ML estimates for materials that may not exist:

With ML-r²SCAN+rVV10, we obtain for Ir2SnVS6 (Pnnm) an estimated band gap of 0.05 eV.

With ML-r2SCAN meta-GGA, we obtain for tetragonal ZnPd₄Sr₅ (P4/mmm) an estimated band gap of 0.00 eV.

With ML-r2SCAN meta-GGA, we obtain for monoclinic RuSc₂Ge₂ (C2/m) an estimated band gap of 0.00 eV.

Calculations on tetragonal Ni₂TaScAsSb (I4̄) with ML-r2SCAN meta-GGA yield an estimated band gap of 0.68 eV.